Machine-learning estimates, not calculations

3C-carborundum, Li–vacancy complex (Li_{i}–V_{Si}) / ML-HSE / binding energy (positive if they attract) (v_Si(-1) + Li_i(+1) → v_Si–Li_i(0)): 2 eV
alpha-aluminum(III) oxide (R-3c), N–Si complex (N_{i}–Si_{Al}) / estimated HSE / binding energy (positive if they attract) (Si_Al(+1) + N_i(+2) → Si_Al–N_i(+3)): -0.61 eV